Estimates, from a fitted model

Columns: ML-estimated heat of formation [eV/atom]; ML-estimated bulk modulus [GPa]; ML-estimated Debye temperature [K]; ML-estimated volume per atom [Å³]; ML-estimated highest Γ-point phonon frequency [cm^-1]
GdRbTe₂ (R3m, #160) is -1.59 28 170 37 150
OSb is -1.20 38 255 18.1 560
Au₅Ga₂YbF₂₄ is -1.85 20 184 14.6 670
NH₄GaS₂O₈ is -1.32 35 402 10.0 2700
P63/mmc GeO is -1.40 33 357 15.4 560
O0.1Ti0.9H1.5 is -0.64 130 614 7.7 1400
BaTe3O8 is -1.59 80 273 14.1 770
Sr₂Sc₁₇ is -0.08 47 308 27 230
N₆Br₆ is 0.23 7.5 117 28 990
CaBr (I4₁/amd, #141) is -1.89 30 219 29 180
Si₄Ni₃ is -0.39 160 495 12.7 400
YBrO is -3.31 43 261 20 530
V₂CdN₄ is -0.51 140 445 12.3 900
AgLuCl₄ is -1.91 29 154 25 270
niobium dicarbide is -0.34 290 841 9.7 820
PrOF is -4.16 120 385 15.2 440
ZnNaGeClO₅ is -1.30 49 345 14.0 990
Se₀.₃Te₀.₇ is -0.03 19 154 31 180
Nb₄Li₁₀O₁₅ is -2.70 100 559 9.5 800
CaCs₄Cl₆ is -2.45 16 160 37 220
cesium tantalate is -2.87 65 264 17.4 640
ZnLa₂Te₄ is -1.44 44 189 32 190
Re₃Se₄S₅ is -0.49 54 234 19.6 470
AlCo₂B is -0.46 220 645 9.7 640
Zn₄RbSbO₇ is -1.81 110 381 13.2 730
iridium trioxide is -0.60 130 430 11.1 760
Tl₈Cu₄Er is -0.01 63 170 21 170
Ce₀.₅₄Y₀.₄₆ is -0.05 28 160 34 150
AlYb (P4/mmm, #123) is -0.41 51 246 24 230
V2Te3 is -0.50 51 215 23 250
Pr2Ge2O7 is -2.89 130 423 13.5 840